# Neural-network predictions for real and hypothetical materials (not calculations)

When a (2 0 1)-oriented CaY3O2B2 surface (space group C2/m) is calculated with ML-r²SCAN, the surface energy σ is 1.0 J/m^2.
We ran ML-r2SCAN+rVV10 with HSE06 band edges on Fddd TiSi2(111) on Pmc21 AlGaN2(100) [wurtzite (11-20)] (remark: this method failed a lab check) and found that its electron barrier height is 1.6 eV.
When Cr3Pd12Au (space group P4/mmm) is calculated with ML-r²SCAN, the rigidity modulus is 56 GPa.
We ran ML-HSE06 on a learned potential's paths on Zn migration by the vacancy mechanism in Zn2MnTi2O8 (space group C2/c) (charge: 2, path: the easiest) and found that its migration barrier is 0.7 eV.
We ran ML-HSE06 on Nd2GeTiO6 (space group P21/c) (remark: 4f levels left out) and found that its predicted bandgap is 2.8 eV.
We ran ML-r2SCAN+rVV10 on MoN(10-10) covered by t-HfO2(001) (remark: this method failed a lab check) and found that its work of interfacial separation is 2.6 J/m^2.
We ran ML-r2SCAN+rVV10 on BiCO3 (space group Pnma) and found that its E_form is -1.3 eV atom⁻¹.
We ran ML-r2SCAN+rVV10 with HSE06 band edges on Si on Sb's site in InSbS3 (space group Pnma) (remark: further charges may be stable) and found that its trap level Et − Ev (0/-1) is 1.3 eV.